Machine-learning estimates for materials that may not exist (not simulated directly)

compound & space group & case & method & remark & result \\
\hline
tetragonal Ga$_4$SnAs$_2$Te & I$\bar{4}$2m & (110) facet & ML-r²SCAN+rVV10 & - & surface energy γ 0.72 J/m^2 \\
a-Si$_{0.38}$As$_{0.17}$Te$_{0.16}$Se$_{0.29}$ & - & - & ML-r²SCAN+rVV10 & a learned potential made the glass & E$_{form}$ -0.12 eV atom⁻¹ \\
Ba9Mn7Ge14O30 & Pmmm & - & ML-HSE06 & - & electronic part of the relative permittivity (ε$_{el}$) 4.69 \\
InMg4Au5 & P4/mmm & - & ML-r²SCAN & - & shear modulus μ 26.9 GPa \\
rhombohedral TlNi$_3$Se$_3$ & R$\bar{3}$ & (0001) facet & ML-r²SCAN & - & meta-GGA (r2SCAN) adsorption energy for *H 0.33 eV \\
Ag2SiTe2S & Cmc21 & - & ML-HSE06 with spin-orbit coupling where it matters, averaged at 300 K, over all directions & - & HSE06 mean hole effective mass m$_h$* 0.70 m₀ \\
orthorhombic Mg$_2$Bi$_2$RuRh$_2$ & Cmmm & - & ML-r²SCAN & - & free-carrier plasma frequency 3.61 eV \\
Fe$_{0.61}$Co$_{0.27}$Nb$_{0.12}$ metallic glass & - & - & ML-r²SCAN & a learned potential made the glass & material density 8.15 g/cm^3 \\
tetragonal Mg$_9$Ni$_4$Te$_5$Sb$_9$ & I$\bar{4}$m2 & (100) facet & an ML model of the study of adsorption in HSE06 (starting from r²SCAN's structures) & - & E$_{ads}$(S) from HSE06 -1.23 eV \\
CaMgSn2O6 & R3 & Fe on Mg's site & ML-DD-RSH-CAM & further charges may be stable & (+1/0) CTL above the VBM 4.44 eV \\
Ac3Sc12In9Se28 & C2/m & - & ML-r²SCAN+rVV10 & - & effective mass of electrons 0.96 m₀ \\
In6TiF12 & R-3 & - & ML-HSE06 & - & estimated band gap 2.48 eV \\
Li8PuO6 & R-3 & - & ML-r²SCAN & - & hole effective mass 15.1 m₀ \\
CaSnO3/PbHf0.25Ge0.75O3 on SrTiO3(001) & - & - & an ML model of a dielectric-dependent hybrid + SOC & this method failed a lab check & CBO (PbHf$_{0.25}$Ge$_{0.75}$O$_3$ relative to CaSnO$_3$) -0.59 eV \\
Ni solute in Mo at 600 K & - & - & ML-r²SCAN & - & free energy change per solute atom on segregation from the bulk to grain boundaries -1.22 eV \\
Co7TaC8 & Fm-3m & Ta and Co on each other's sites, charge: 0 & ML-r²SCAN & - & formation energy of a close antisite pair 1.41 eV \\
Ni$_3$Si/3C-SiC(001) interface & - & - & ML-r²SCAN & - & interfacial energy σ 1.68 J/m^2 \\
a-SiLuYO$_x$N$_y$ (Si:Lu:Y = 54:36:10, O:N = 55:45) & - & - & ML-r²SCAN+rVV10 & a learned potential made the glass & modulus of elasticity 131 GPa \\
trigonal SnSiO$_3$ & P$\bar{3}$1m & (0001) facet & ML-r²SCAN & - & surface energy γ 0.06 J/m^2 \\
Pnma LaYO3(110) on P3121 Se(10-10) & - & - & ML-r²SCAN+rVV10 & this method failed a lab check & work of separation per unit area 0.71 J/m^2 \\
triclinic Lu$_4$Sc$_9$Si$_2$S$_{11}$ & P$\bar{1}$ & (001) facet & ML-PBEsol & - & surface energy γ 0.78 J/m^2 \\
ZrRu/H-terminated diamond(001) interface & - & - & ML-r²SCAN & - & interfacial energy σ 2.41 J/m^2 \\
orthorhombic La$_2$MgN & Immm & - & ML-r²SCAN & - & shear modulus μ 24.4 GPa \\
InGaAs2 & I-42d & Pm on In's site & ML-DD-RSH-CAM & further charges may be stable; 4f levels left out & (0/-1) CTL above the VBM 1.44 eV \\